Learned estimates of DFT results for real and hypothetical materials:

| Crystal | Space group | Theory | Distance to the next conduction band of its spin [eV] |
|---|---|---|---|
| tetragonal CoHfSbO<sub>6</sub> | P4<sub>2</sub>nm | ML-r²SCAN+U | 0.01 |
| monoclinic CuMg<sub>2</sub>P<sub>2</sub>O<sub>8</sub> | C2/c | ML-DFT-r2SCAN | 0.75 |
| monoclinic K<sub>4</sub>Rb<sub>2</sub>Ni<sub>3</sub>Hg<sub>6</sub>Br<sub>24</sub> | Cc | ML-r²SCAN+U+rVV10 | 0.03 |
| trigonal Cs<sub>2</sub>CuHgBr<sub>6</sub> | P3 | ML-r²SCAN+rVV10 | 2.10 |
| rhombohedral Na<sub>4</sub>Sc<sub>3</sub>NpSe<sub>8</sub> | R-3m | ML-DFT-r2SCAN | 0.02 |
| monoclinic NaCsPuS<sub>3</sub> | P2<sub>1</sub>/m | ML-DFT-r2SCAN | 0.01 |
| CuAl2F8 | C2/m | ML-DFT-r2SCAN | 3.66 |
| rhombohedral K<sub>3</sub>Co<sub>3</sub>MnO<sub>8</sub> | R-3m | ML-r²SCAN+U | 0.11 |
| ZnFe2O(BO3)2 | R32 | ML-r²SCAN+U | 0.00 |
| Na3HfV2S6 | C2/m | ML-DFT-r2SCAN | 0.50 |
| Sr3CeMgCrAu2S8 | R-3c | ML-r²SCAN+rVV10 | 0.00 |
| triclinic Cu<sub>2</sub>LiF<sub>8</sub> | P-1 | ML-r²SCAN+U+rVV10 | 0.27 |
| orthorhombic CaMn<sub>2</sub>V<sub>2</sub>O<sub>8</sub> | Amm2 | ML-r²SCAN+U | 0.01 |
| K4Ga4Cu2SiTe9 | P1 | ML-DFT-r2SCAN | 0.19 |
| Na6Sr3OsRu2Cl24 | P-1 | ML-r²SCAN+rVV10 | 0.02 |
| cubic Mg<sub>31</sub>NiO<sub>32</sub> | Pm-3m | ML-r²SCAN+U | 0.02 |